AlxGa1−xAs (x = 0.4375)–Si1−xGex (x = 0.25) heterointerface, strained to Si (001)
functional: ML-HSE06 + spin-orbit coupling
remark: this method failed a lab check
ΔEc (Si0.75Ge0.25 relative to Al0.4375Ga0.5625As): -0.33 eV

P63/mmc Ti(10-10) on I41/amd W2N(001)
functional: ML-r2SCAN+rVV10
remark: this method failed a lab check
work of separation W_sep: 5.13 J/m²

Ca12C (P-3m1)
functional: ML-r2SCAN meta-GGA
resistivity ρ at 300 K: 20.0 μΩ-cm

CaDy14ZrSe6S18 (C2)
functional: ML-HSE06 hybrid DFT
remark: 4f levels left out
estimated band gap Eg: 2.39 eV